Surrogate-model predictions

crystal & space group & system & method & remark & result \\
\hline
β-Ga2O3 & - & N_O substitution next to Te at an O site & ML-estimated HSE06 & shallow levels aren't counted & +4/+3 level below the conduction band minimum 3.64 eV \\
zinc-blende GaP & F-43m & Cu_i-N_i complex & estimated HSE06 & shallow levels aren't counted & transition level above valence band (+1/0) 0.45 eV \\
rhombohedral LaAlO3 & - & +3 state of interstitial Mn & ML-estimated r2SCAN & - & migration barrier 1.45 eV \\
ZnTe & - & As on Te moving with a neighbouring V_Te carrying total charge -1, zinc-blende & estimated HSE06 & - & diffusion barrier 2.1 eV \\
monoclinic ZrO2 & - & N on O's site next to Na on Zr's site & estimated HSE06 & shallow levels aren't counted & transition level for +1/0 relative to the VBM 2.17 eV \\
zinc-blende InP & F-43m & interstitial O atom as a nearest neighbour of Mg on the In sublattice & ML-estimated HSE06 & - & binding energy (positive if they attract) (Fermi level at mid-gap) 0.32 eV \\
SiC & F-43m & vacancy-mediated S diffusion, 3C, on Si's site, paired with a vacancy of Si, charge +2 & surrogate r2SCAN & - & migration energy 6.21 eV \\
cuprite Cu2O & - & Sr substituting for Cu paired with substitutional Ta on the Cu sublattice & ML-predicted HSE06 & - & binding energy of the complex formed via Sr_Cu(+1) + Ta_Cu(0) + e⁻ → Sr_Cu–Ta_Cu(0) 0.65 eV \\
ferroelectric orthorhombic HfO2 & - & Ba-on-Hf substitution and interstitial H on neighbouring sites & ML-predicted HSE06 & shallow levels aren't counted & depth of the +1/-1 level below the CBM 4.72 eV \\
fcc Rh & - & mobile interstitial F & ML-estimated r2SCAN & - & kinetic barrier to long-range diffusion 0.73 eV \\
SnO & P4/nmm & interstitial W diffusion, tetragonal, charge +6 & ML-r2SCAN & - & migration enthalpy 1.59 eV \\
β-Si3N4 & P63/m & Fe on Si's site next to interstitial vanadium (V, which isn't a vacancy) & ML-estimated hybrid DFT (HSE06) & shallow levels aren't counted & charge-state transition level (-/2-) referenced to the VBM 4.9 eV \\
wurtzite AlN & - & C_N substitutional defect paired with a single Fe atom replacing Al at nearest-neighbour distance & estimated HSE06 & - & energy released by the reaction C_N(+1) + Fe_Al(0) → C_N–Fe_Al(+1) 0.87 eV \\
bixbyite In2O3 & - & Te(O) diffusing via V(O) [+2] & estimated HSE06 & - & migration barrier 2.51 eV \\
C54 TiSi2 & - & W_Si + V_Si complex & surrogate r2SCAN & - & kinetic barrier to long-range diffusion 2.15 eV \\
zinc-blende GaAs & - & tantalum substituting for gallium next to yttrium at a gallium site & ML-predicted HSE06 & - & energy lowering upon pairing, Ta_Ga(0) + Y_Ga(0) → Ta_Ga–Y_Ga(0) 0.11 eV \\